Task: estimate the ML-DFT-r2SCAN result for MgYPt2Ga2 (space group P-3m1, no. 164).
Answer: C33 115 GPa

Q: What does ML-r2SCAN+rVV10 give for amorphous Sn10Si19Te71 (at.%) (remark: a learned potential made the glass)?
A: The average number of nearest neighbors per atom is 2.6.